# Learned estimates of DFT results for real and hypothetical materials

ML-DFT-r2SCAN run on orthorhombic SrCaMgP2 (#36) (remark: without LO-TO splitting) finished: highest phonon wavenumber at q = 0 (without LO–TO splitting) = 345 cm⁻¹
ML-DFT-r2SCAN run on Ti6O9(ErO3)N (P4212) (remark: without LO-TO splitting) finished: highest phonon wavenumber at q = 0 (without LO–TO splitting) = 877 cm⁻¹
ML-DFT-HSE06 run on Mg2U2SnP2O15 (Cmc21) (remark: without LO-TO splitting) finished: highest phonon wavenumber at q = 0 (without LO–TO splitting) = 1135 cm⁻¹
ML-r2SCAN+U run on tetragonal IrNbSbO6 (#102) (remark: without LO-TO splitting) finished: highest phonon wavenumber at q = 0 (without LO–TO splitting) = 781 cm⁻¹